ML-r2SCAN+rVV10 gives GeThS3 [R-3, no. 148] a hole mass of 1.02 m_e. ML-r2SCAN+rVV10 gives K2MgSnTe4 [I-42m, no. 121] a hole mass of 0.81 m_e.